A fitted model's guesses for known or invented materials (not first-principles results)

We ran an ML model of a dielectric-dependent hybrid+SOC on the junction between BaSn0.25Ti0.75O3 and SrSnO3, (001) orientation, at the in-plane lattice constant of KTa0.5Nb0.5O3 (remark: this method failed a lab check) and found that its E_c(SrSnO3) - E_c(BaSn0.25Ti0.75O3) is 0.4 eV.

When the junction between KTa0.25Nb0.75O3 and LaAl0.5Y0.5O3, (001) orientation, at the in-plane lattice constant of SrTiO3 is calculated with an ML model of a dielectric-dependent hybrid+SOC (remark: this method failed a lab check), the E_c(LaAl0.5Y0.5O3) - E_c(KTa0.25Nb0.75O3) is 3.7 eV.

We ran an ML model of a dielectric-dependent hybrid+SOC on Ba0.5Sr0.5Hf0.25Sn0.75O3/KTaO3 on Ba0.5Pb0.5TiO3(001) (remark: this method failed a lab check) and found that its E_c(KTaO3) - E_c(Ba0.5Sr0.5Hf0.25Sn0.75O3) is -1.2 eV.

When the junction between LaInO3 and BaZr0.75Hf0.25O3, (001) orientation, at the in-plane lattice constant of SrTiO3 is calculated with an ML model of a dielectric-dependent hybrid+SOC (remark: this method failed a lab check), the E_c(BaZr0.75Hf0.25O3) - E_c(LaInO3) is -0.3 eV.

We ran an ML model of a dielectric-dependent hybrid+SOC on the junction between SrSnO3 and La0.5Bi0.5GaO3, (001) orientation, at the in-plane lattice constant of AgTaO3 (remark: this method failed a lab check) and found that its E_c(La0.5Bi0.5GaO3) - E_c(SrSnO3) is 0.9 eV.

We ran an ML model of a dielectric-dependent hybrid+SOC on the junction between β-Al0.25Ga1.75O3 and β-Sc1.25Ga0.75O3, (010) orientation, at the in-plane lattice constant of β-Al0.25Ga1.75O3 (remark: this method failed a lab check) and found that its E_c(β-Sc1.25Ga0.75O3) - E_c(β-Al0.25Ga1.75O3) is 1.1 eV.

When the junction between LaGaO3 and LaSc0.75Y0.25O3, (001) orientation, at the in-plane lattice constant of PbSnO3 is calculated with an ML model of a dielectric-dependent hybrid+SOC (remark: this method failed a lab check), the E_c(LaSc0.75Y0.25O3) - E_c(LaGaO3) is 1.0 eV.

When β-Al1.5Ga0.5O3/β-AlGaO3 on β-Al0.5Ga1.5O3(010) is calculated with an ML model of a dielectric-dependent hybrid+SOC (remark: this method failed a lab check), the E_c(β-AlGaO3) - E_c(β-Al1.5Ga0.5O3) is -0.4 eV.

We ran an ML model of a dielectric-dependent hybrid+SOC on Ba0.5Sr0.5TiO3/LaAl0.25Sc0.75O3 on NdGaO3(001) (remark: this method failed a lab check) and found that its E_c(LaAl0.25Sc0.75O3) - E_c(Ba0.5Sr0.5TiO3) is 2.8 eV.

When the junction between Y0.5Bi0.5GaO3 and KTa0.75Nb0.25O3, (001) orientation, at the in-plane lattice constant of NdScO3 is calculated with an ML model of a dielectric-dependent hybrid+SOC (remark: this method failed a lab check), the E_c(KTa0.75Nb0.25O3) - E_c(Y0.5Bi0.5GaO3) is -1.4 eV.

We ran an ML model of a dielectric-dependent hybrid+SOC on the junction between CaTiO3 and BiAl0.25Sc0.75O3, (001) orientation, at the in-plane lattice constant of AgNbO3 (remark: this method failed a lab check) and found that its E_c(BiAl0.25Sc0.75O3) - E_c(CaTiO3) is 0.5 eV.

When the junction between KTaO3 and NaSbO3, (001) orientation, at the in-plane lattice constant of LaAl0.5In0.5O3 is calculated with an ML model of a dielectric-dependent hybrid+SOC (remark: this method failed a lab check), the E_c(NaSbO3) - E_c(KTaO3) is -1.3 eV.

We ran an ML model of a dielectric-dependent hybrid+SOC on the junction between LaLuO3 and SrSnO3, (001) orientation, at the in-plane lattice constant of LaLuO3 (remark: this method failed a lab check) and found that its E_c(SrSnO3) - E_c(LaLuO3) is -3.6 eV.

We ran an ML model of a dielectric-dependent hybrid+SOC on the junction between β-Al1.5In0.5O3 and β-Al1.5Ga0.5O3, (001) orientation, at the in-plane lattice constant of β-Al1.25Ga0.75O3 (remark: this method failed a lab check) and found that its E_c(β-Al1.5Ga0.5O3) - E_c(β-Al1.5In0.5O3) is 0.6 eV.

We ran an ML model of a dielectric-dependent hybrid+SOC on the junction between Sr0.5Ca0.5HfO3 and BiGa0.25Sc0.75O3, (001) orientation, at the in-plane lattice constant of SrHfO3 (remark: this method failed a lab check) and found that its E_c(BiGa0.25Sc0.75O3) - E_c(Sr0.5Ca0.5HfO3) is -1.8 eV.

When the junction between CaHf0.25Ti0.75O3 and LaScO3, (001) orientation, at the in-plane lattice constant of SrZr0.75Sn0.25O3 is calculated with an ML model of a dielectric-dependent hybrid+SOC (remark: this method failed a lab check), the E_c(LaScO3) - E_c(CaHf0.25Ti0.75O3) is 2.3 eV.